Machine-learning estimates, not calculations

At the ML-predicted HSE06 level, Cu occupying one Mo site as a nearest neighbour of a single Fe interstitial in 2H-MoS2 (P63/mmc) shows a binding energy (positive if they attract) (Cu_Mo(-1) + Fe_i(+1) → Cu_Mo–Fe_i(0)) of 1.88 eV.
According to ML-estimated HSE06, the Fe_Al-Te_O complex in sapphire (Al2O3) has a fixed-charge binding energy (q = -1) of 0.7 eV.
According to ML-HSE06, substitutional Ga on the Zn site immediately neighbouring an interstitial Na atom in wurtzite ZnO has a binding energy (attraction positive) for Ga_Zn(+1) + Na_i(+1) → Ga_Zn–Na_i(+2) of -0.53 eV.
At the ML-estimated HSE06 level, Cl on O's site next to a vacancy of O in rock-salt MgO shows a complex binding energy with E_F at mid-gap of -0.25 eV.
According to ML-estimated HSE06, Na on In's site next to Ti on In's site in bixbyite In2O3 (remark: shallow levels aren't counted) has a 0/-1 thermodynamic level (from VBM) of 0.73 eV.
At the surrogate HSE06 level, substitutional Mn on the Ge sublattice next to Mn in place of one Ge atom in quartz-type GeO2 shows a binding energy (attraction positive) for Mn_Ge(-1) + Mn_Ge(0) → Mn_Ge–Mn_Ge(-1) of 0.65 eV.
At the ML-estimated HSE06 level, a complex of a F_O substitution and substitutional silicon on the hafnium sublattice in Hf0.5Zr0.5O2 in hafnia's polar orthorhombic form, with Hf and Zr in alternate (001) planes shows a binding energy with pair and constituents neutral of 0.8 eV.
According to ML-estimated HSE06, a nearest-neighbor pair of zinc at a silicon site and aluminum replacing a silicon atom in 4H-SiC (remark: shallow levels aren't counted) has an energy of the -2/-3 transition above the valence band top of 1.69 eV.
At the ML-estimated r2SCAN level, migration of interstitial Cr in Si (Fd-3m) (diamond-cubic, charge +2) shows a long-range migration barrier of 0.85 eV.
At the ML-predicted HSE06 level, Lu on the Al sublattice and Zn on the Al sublattice side by side in wurtzite AlN shows a fixed-charge binding energy (q = 0) of 0.14 eV.
At the ML-predicted HSE06 level, an extra Na atom between lattice sites and the Zn_In substitutional defect on neighbouring sites in zinc-blende InP (F-43m) shows a binding energy (positive if they attract) (between neutral defects) of 1.79 eV.
At the surrogate HSE06 level, a nearest-neighbor pair of phosphorus substituting for silicon and substitutional hafnium on the silicon sublattice in beta-Si3N4 shows a binding energy in the neutral charge state of 0.95 eV.
According to ML-estimated HSE06, Cd on Ga's site next to Li on Ga's site in InGaZnO4 (P2/m) (an ordered alloy) has a binding energy (positive if they attract) (between neutral defects) of 0.7 eV.
At the estimated r2SCAN level, vanadium hopping between interstitial positions in bixbyite Sc2O3 (+3 charge state) shows a migration barrier of 1.94 eV.
According to estimated HSE06, the first-neighbour pair formed by In on the Hf sublattice and the Li-on-Hf substitution in monoclinic HfO2 (P21/c) (remark: shallow levels aren't counted) has a transition level above valence band (0/-1) of 1.02 eV.
According to ML-estimated HSE06, the oxygen vacancy beside tungsten replacing an yttrium atom in C-type Y2O3 (remark: shallow levels aren't counted) has an energy of the +1/0 transition below the conduction band bottom of 1.3 eV.
At the ML-estimated HSE06 level, the As-on-Zr substitution immediately neighbouring the La_Zr substitutional defect in monoclinic ZrO2 (remark: shallow levels aren't counted) shows a transition level for +1/0 relative to the VBM of 0.78 eV.
At the ML-estimated HSE06 level, one H atom in an interstitial position and a single Hf atom replacing Ga side by side in zinc-blende GaP shows a binding energy (positive if they attract) (Hf_Ga(+1) + H_i(+1) → Hf_Ga–H_i(+2)) of -0.23 eV.
At the surrogate HSE06 level, the first-neighbour pair formed by Sn substituting for Ge and interstitial O in SiGe, ordered as zinc blende (the real alloy is random) shows a binding energy (positive if they attract) (Sn_Ge(0) + O_i(0) → Sn_Ge–O_i(0)) of 0.02 eV.
At the ML-HSE06 level, Br on N's site next to Sb on B's site in c-BN (remark: shallow levels aren't counted) shows a +1/0 thermodynamic level (from VBM) of 4.12 eV.
According to surrogate HSE06, O on the Ge site paired with a Ge vacancy with charge -2 in germanium has a migration barrier of 1.33 eV.
At the ML-HSE06 level, the Li interstitial immediately neighbouring Cl on the O sublattice in β-Ga2O3 shows a binding energy (positive if they attract) (Cl_O(+1) + Li_i(+1) → Cl_O–Li_i(+2)) of -0.35 eV.
At the ML-r2SCAN level, Au in interstitial configuration [-1] in wurtzite BeO shows a migration barrier of 1.04 eV.
At the ML-predicted HSE06 level, a nearest-neighbor pair of a V_Si vacancy and substitutional Sn on the Si sublattice in HfSiO4 (I41/amd) shows a binding energy for Sn_Si(0) + v_Si(-4) → Sn_Si–v_Si(-4) of 0.25 eV.
At the surrogate r2SCAN level, silver migration by the interstitial mechanism in LiTaO3 (R3c) (rhombohedral, charge 0) shows a migration barrier of 1.28 eV.
According to ML-predicted HSE06, Te on the O sublattice directly beside one Ga atom in place of a host Si atom in α-quartz SiO2 (P3221) has a binding energy (positive if they attract) (Ga_Si(+1) + Te_O(+2) → Ga_Si–Te_O(+3)) of 4.66 eV.
At the ML-estimated r2SCAN level, Cr interstitial carrying total charge +2 in LaAlO3 (rhombohedral) shows a hopping barrier for long-range diffusion of 1.97 eV.
According to ML-HSE06, a complex of substitutional copper on the titanium sublattice and substitutional sodium on the strontium sublattice in tetragonal SrTiO3 (I4/mcm) (remark: shallow levels aren't counted) has a E_C − ε(-2/-3) of 1.88 eV.
According to ML-r2SCAN, W(i) with charge 0 in zinc-blende ZnTe has an activation energy for migration of 1.1 eV.
At the ML-HSE06 level, the -3 state of vacancy-mediated N_F (V_F partner) in YF3 (orthorhombic) shows a migration enthalpy of 2.23 eV.
According to surrogate HSE06, N substituting for As immediately neighbouring Li occupying one Ga site in zinc-blende GaAs (F-43m) (remark: shallow levels aren't counted) has a transition level above valence band (-1/-2) of 0.29 eV.
According to estimated HSE06, the Sb_Sn substitutional defect next to Cu occupying one Sn site in rutile SnO2 has a binding energy evaluated at mid-gap of 0.9 eV.